triclinic Sr3Mg2Ga4Se9S2 (No. 1), (100) surface; ML-r2SCAN+rVV10; ionization potential 5.78 eV
triclinic ordered TlSbTe0.25S1.75 (No. 1); ML-r2SCAN; bulk modulus 16.6 GPa
Al2Te3 (Fddd), Te migration by the vacancy mechanism, charge: -2, path: the easiest; ML-HSE06 on a learned potential's paths; migration barrier 1.18 eV
trigonal Mg6Lu2C (No. 164), (01-13) surface; ML-RPBE; adsorption energy of H by RPBE -0.42 eV
interface of KxAg1−xTaO3 (x = 0.5) with SrSnO3 on a (001) SrTiO3 substrate; an ML model of a dielectric-dependent hybrid with spin–orbit coupling (remark: this method failed a lab check); hole barrier from the first layer into the second 0.94 eV
tetragonal Sr2Fe4IrSb3 (No. 115); ML-r2SCAN; energy of formation -0.29 eV per atom
zincblende MgS(100) with a NaCl-type InTe(100) overlayer, lattice match 2; ML-r2SCAN+rVV10 with HSE06 band edges (remark: this method failed a lab check); electron barrier 2.24 eV
amorphous Si–Te–Se (48 at.% Si, 22 at.% Te and 30 at.% Se); ML-r2SCAN (remark: a learned potential made the glass); static dielectric constant 9.0
monoclinic Pd8CuAl2 (No. 12); ML-r2SCAN; bulk modulus 171 GPa
SiGe(001) with a RhSn2 overlayer; ML-r2SCAN; interface energy 0.74 J/m²
trigonal Cu2C3Se2 (No. 164), (01-12) surface; ML-r2SCAN; work function 4.94 eV
amorphous C71Si17H12 at 2.290 g/cm³; ML-r2SCAN+rVV10 (remark: a learned potential made the glass); formation energy 0.44 eV/atom
tetragonal ZrCuAl5 (No. 123), (103) surface; ML-PBEsol; surface energy 1.25 J/m²
trigonal Zr2Pd3Zn2 (No. 147); ML-r2SCAN; bulk modulus 143 GPa
amorphous As–Sb–Se (17 at.% As, 21 at.% Sb and 62 at.% Se); ML-r2SCAN+rVV10 (remark: a learned potential made the glass); density 4.86 g/cm³
CuZn(110) on a WO3(001) (monoclinic tungsten trioxide structure) substrate; ML-r2SCAN+rVV10 (remark: this method failed a lab check); work of separation 0.74 J/m²
orthorhombic ordered Li2Cd0.5Hg0.5SnS4 (No. 35); ML-r2SCAN+rVV10; predicted band gap 2.18 eV
ZrCuPS (P3m1), (11-20) surface; ML-r2SCAN; ionization potential 4.69 eV
SiIr4 (I4/m); ML-r2SCAN; energy of formation -0.19 eV per atom
rhombohedral Li8TaN7O24 (No. 146), Li-on-N antisite; ML-HSE06 (remark: further charges may be stable); transition level above valence band (+1/0) 1.75 eV
Ag7Zn2Al3 (P2/m); ML-r2SCAN; predicted band gap 0.00 eV
CaBe2Sb2 (P-3m1); ML-r2SCAN+rVV10; energy of formation -0.42 eV per atom
Ti–In glass (56 at.% Ti and 44 at.% In); ML-r2SCAN (remark: a learned potential made the glass); density 6.25 g/cm³
K2Cd3O4 (P42/nmc); ML-r2SCAN (remark: without LO-TO splitting); top optical phonon 555 cm⁻¹
TiAsO4 (Cm); ML-r2SCAN+U; mean electron mass 2.9 electron masses
amorphous WHfTeON (13.4 at.% W, 11.5 at.% Hf, 6.2 at.% Te, 55.1 at.% O and 13.8 at.% N); ML-r2SCAN (remark: a learned potential made the glass); static dielectric constant 16.0
interface of PbHfO3 with LaAlO3 on a (001) CaTiO3 substrate; an ML model of a dielectric-dependent hybrid with spin–orbit coupling (remark: this method failed a lab check); electron barrier from the first layer into the second 1.68 eV
monoclinic Sr2NbO5(OH) (No. 8); ML-r2SCAN; energy of formation -2.68 eV per atom
interface of InxGa1−xSb (x = 0.125) with InxAl1−xAs (x = 0.5625) on a (001) In0.5625Al0.4375As substrate; ML-HSE06 with spin–orbit coupling (remark: this method failed a lab check); electron barrier from the first layer into the second -0.36 eV
amorphous hafnium germanium aluminum oxide (Ge/(Hf+Ge+Al) = 0.34, Al/(Hf+Ge+Al) = 0.3); ML-r2SCAN+rVV10 (remark: a learned potential made the glass); density 6.01 g/cm³
Ti2Ge2O7 (P21/m); ML-r2SCAN; mean electron mass 6.4 electron masses
tetragonal CaCu4B4 (No. 137), migration of the B vacancy, path: the easiest; ML-r2SCAN on a learned potential's paths; migration barrier 1.66 eV